# Output of a DFT surrogate for possibly hypothetical materials

Ni_{Sb} in La2YSbO7 (Imma) was studied in ML-r2SCAN with HSE06 band edges (remark: further charges may be stable), where its acceptor ionization energy (0/-1) equals 1.01 eV.
Within ML-DFT-HSE06, O_{P} in ZnInPTe (R3m) (remark: further charges may be stable) is found to have an acceptor ionization energy (0/-1) of 1.12 eV.